Learned estimates of DFT results (not simulated directly).

With ML-r2SCAN, quasi-harmonic to first order, we obtain for cubic Au7Ru16Y6Si in Fm-3m a r²SCAN orientation-averaged coefficient of linear thermal expansion at 300 K of 9.4 ppm/K.

Calculations on the Cr_{Zn} defect in orthorhombic ZnLi2GeS4 in Pmmm with an ML model of the study of a defect (r2SCAN, against HSE06's band edges, with one trapped carrier's self-interaction removed) (remark: further charges may be stable) yield an E_f(defect) at E_F = (E_V + E_C)/2 for the most favorable chemical potentials of 0.96 eV.

Calculations on monoclinic BeTlBr3 in C2/m with ML-r2SCAN+rVV10 yield a formation enthalpy of -1.08 eV per atom.

With ML-r2SCAN+U, we obtain for trigonal V2CoBaO8(0001) surface in P-3 (from the bulk band edges) an ionisation energy of 6.03 eV.

With ML-r2SCAN+rVV10, we obtain for a film of Im-3m Nb(110) on Immm Ti3B4(001) (remark: this method failed a lab check) a work of separation W_sep of 3.44 J m-2.

With ML-r2SCAN+rVV10, we obtain for a film of P63/mmc Ta2GaC(0001) on I-43d Bi4Si3O12(100), coincidence cell 4 (remark: this method failed a lab check) a work of separation W_sep of 2.71 J m-2.

With ML-r2SCAN with HSE06 band edges, we obtain for the Tm_{Ca} defect in cubic CaO (calcium oxide) in Fm-3m (at the defect's most favorable μ limit) (remark: further charges may be stable) a formation energy with the Fermi level at midgap of -1.62 eV.

Calculations on the (01-12) facet of rhombohedral B4C (boron carbide) in R-3m with ML-r²SCAN yield an ionisation energy of 5.57 eV.

Calculations on orthorhombic GaCuO3 in Cmmm with ML-r²SCAN yield a modulus of elasticity in shear of 72 GPa.

With ML-r2SCAN+rVV10, we obtain for LaZnSiSb in P-4m2 a bulk modulus K of 70 GPa.

Calculations on amorphous Si56Sc44 oxide with ML-HSE (remark: a learned potential made the glass) yield a predicted band gap (tail states included) of 5.58 eV.

Calculations on largely disordered AuTi/a-SiO2 with ML-r²SCAN (remark: a learned potential made the glass) yield a rigid work of separation of 1.86 J m-2.